Machine-learning estimates, not calculations

{"compound": "4H-SiC", "space_group": "P63mc", "system": "nearest-neighbour pair of substitutional Ge on the Si site and Zn at a site normally held by C", "method": "estimated HSE06", "binding energy (positive if they attract) (Ge_Si(0) + Zn_C(-1) → Ge_Si–Zn_C(-1)) [eV]": 0.12}
{"compound": "BeO", "space_group": "P63mc", "system": "Mo migration by the interstitial mechanism, wurtzite, charge +4", "method": "estimated r2SCAN", "activation energy for migration [eV]": 2.39}
{"compound": "InGaZnO4", "space_group": "P2/m", "system": "manganese replacing an indium atom paired with a V_Zn vacancy, an ordered alloy", "method": "ML-estimated HSE06", "remark": "shallow levels aren't counted", "E(0/-1) − E_VBM [eV]": 1.12}
{"compound": "monoclinic HfO2", "space_group": "P21/c", "system": "one Li atom in place of a host Hf atom with substitutional Al on the Hf site as its nearest neighbour", "method": "ML-estimated HSE06", "energy lowering upon pairing, Al_Hf(0) + Li_Hf(+1) → Al_Hf–Li_Hf(+1) [eV]": 1.22}
{"compound": "zinc-blende InP", "system": "Mo occupying one In site directly beside one Ga atom in place of a host P atom", "method": "ML-HSE06", "binding energy with pair and constituents neutral [eV]": 1.85}
{"compound": "tetragonal SnO", "system": "interstitial vanadium diffusion, doubly positive", "method": "ML-r2SCAN", "migration barrier [eV]": 1.05}
{"compound": "Si", "system": "C_Si with a neighbouring V_Si with charge -2, diamond-cubic", "method": "ML-predicted r2SCAN", "energy barrier for diffusion (excluding formation) [eV]": 2.41}
{"compound": "ZrO2", "space_group": "P42/nmc", "system": "migration of interstitial strontium, tetragonal, charge +2", "method": "ML-predicted HSE06", "hopping barrier for long-range diffusion [eV]": 1.97}
{"compound": "fluorite CaF2", "system": "complex of B on the Ca sublattice and Na on the Ca sublattice at nearest-neighbour separation", "method": "surrogate HSE06", "remark": "shallow levels aren't counted", "ε(+1/0) referenced to the valence band edge [eV]": 1.31}
{"compound": "anatase TiO2", "system": "F atom occupying an O site next to a Sr atom occupying a Ti site", "method": "estimated HSE06", "neutral-state association energy [eV]": 2.58}
{"compound": "alpha-quartz SiO2", "system": "Ba_Si-Be_Si pair", "method": "ML-predicted HSE06", "binding energy (positive if they attract) (Ba_Si(+1) + Be_Si(0) → Ba_Si–Be_Si(+1)) [eV]": 3.75}
{"compound": "diamond", "system": "Cl interstitial next to an extra, interstitial Cu atom", "method": "surrogate HSE06", "remark": "shallow levels aren't counted", "energy of the 0/-1 transition above the valence band top [eV]": 4.92}
{"compound": "wurtzite GaN", "space_group": "P63mc", "system": "nearest-neighbor pair of a Li_i interstitial and a Ti_Ga substitution", "method": "ML-estimated HSE06", "fixed-charge binding energy for Ti_Ga(+1) + Li_i(+1) → Ti_Ga–Li_i(+2) [eV]": -0.38}
{"compound": "wurtzite ZnO", "space_group": "P63mc", "system": "nearest-neighbour pair of one C atom in place of a host O atom and the S_O substitutional defect", "method": "estimated HSE06", "remark": "shallow levels aren't counted", "(+2/+1) level measured from the valence band maximum [eV]": 1}
{"compound": "rutile SnO2", "system": "vacancy left by a missing Sn atom next to Hf occupying one Sn site", "method": "surrogate HSE06", "remark": "shallow levels aren't counted", "thermodynamic charge transition level (-1/-3) from the valence band [eV]": 2.32}
{"compound": "wurtzite AlN", "space_group": "P63mc", "system": "C-on-N substitution adjacent to one Cd atom in place of a host Al atom", "method": "estimated HSE06", "remark": "shallow levels aren't counted", "CBM-referenced depth of ε(+4/+3) [eV]": 4.8}
{"compound": "sapphire (Al2O3)", "system": "Be at an interstitial site with substitutional Ca on the Al site as its nearest neighbour", "method": "ML-estimated HSE06", "fixed-charge binding energy for Ca_Al(0) + Be_i(+2) → Ca_Al–Be_i(+2) [eV]": 0.53}
{"compound": "β-Ga2O3", "space_group": "C2/m", "system": "Y on Ga's site next to Zn on Ga's site", "method": "ML-estimated HSE06", "remark": "shallow levels aren't counted", "(+1/0) level measured from the valence band maximum [eV]": 0.67}
{"compound": "Hf0.5Zr0.5O2 in hafnia's polar orthorhombic form, with Hf and Zr in alternate (001) planes", "system": "complex of Ca in place of one Zr atom and substitutional Ta on the Hf sublattice", "method": "estimated HSE06", "neutral-state association energy [eV]": 3.59}
{"compound": "bixbyite In2O3", "system": "extra F atom between lattice sites and a single K interstitial on neighbouring sites", "method": "ML-estimated HSE06", "energy gain upon F_i(-1) + K_i(+1) → F_i–K_i(0) [eV]": 0.68}
{"compound": "zinc-blende GaP", "system": "Ni_Ga–V_Ga complex in charge state -2", "method": "surrogate r2SCAN", "long-range migration barrier [eV]": 2.15}
{"compound": "cubic ZnS", "system": "nearest-neighbor pair of P replacing a Zn atom and F replacing a S atom", "method": "ML-HSE06", "reaction energy gain for F_S(+1) + P_Zn(+1) → F_S–P_Zn(+2) [eV]": 0.21}
{"compound": "rhombohedral LaAlO3", "system": "nearest-neighbor pair of a H_i interstitial and Mg at a La site", "method": "ML-predicted HSE06", "remark": "shallow levels aren't counted", "ε(+2/0) − E_V [eV]": 0.2}
{"compound": "Si2N2O", "system": "interstitial Lu atoms [+3], orthorhombic", "method": "ML-predicted HSE06", "migration barrier [eV]": 1.25}